Calculated results with some random noise added

F occupying one O site as a nearest neighbour of the V_O defect in monoclinic HfO2 was studied in approximate HSE06, where its binding energy associated with F_O(+1) + v_O(+1) → F_O–v_O(+2) equals -0.04 eV.

Substitutional F on the O sublattice next to a Si atom occupying a Sc site in cubic Sc2O3 was studied in approximate HSE06, where its pair binding energy at total charge 0 equals 0.77 eV.